Read every value below as a machine-learned estimate of what the stated method would give, not as a calculation or measurement. Some random noise has been added.

Based on ML-DFT (r2SCAN), the bulk-to-interface transfer energy (dopant energy at the best interface site minus that in the semiconductor) for substitutional Sn on the Ge site at the interface of Ge (100) with an overlayer of a-Lu2O3 (remark: an idealized interface; a learned potential made the glass) is estimated at -0.41 eV.
Method: ML-hybrid DFT (HSE06); property: E_b (energy cost of separating the pair) for neutral defects; structure: the Ti_Si–Mo_Si center in diamond cubic silicon; value: 1.9 eV.
The ML-hybrid DFT (HSE06) binding energy for neutral defects (isolated defects minus complex) for the (Fe_i + Sr_Si) complex in β-Si3N4 (P63/m, hexagonal) is 6.95 eV.
We report the ML-DFT (r2SCAN) relaxed adhesion energy (work per area to split the interface, minimized over which surface keeps the impurity) for an overlayer of Sn (100) on litharge-type SnO (001) with Cl impurities at 7.7e14 cm⁻² at the buried interface (remark: not checked against measurements) as about 0.1 J m⁻².
ML-DFT (r2SCAN) segregation energy (minimum dopant energy over interface sites minus its energy within the semiconductor) for substitutional Mg at the interface of Si (110) with an overlayer of ZrC (remark: an idealized interface): -3.00 eV.
